Machine-learning estimates, not calculations

We ran surrogate r2SCAN+rVV10 on Cd (0001) on a CaF$_{2}$ (111) substrate (remark: this method failed a lab check: a work of adhesion's change between two substrates) and found that its interface separation energy is 0.33 J/m2.
When Sn (100) on top of Sc$_{3}$InN (110) is calculated with surrogate r2SCAN+rVV10, the work of separation per unit area is 1.95 J/m2.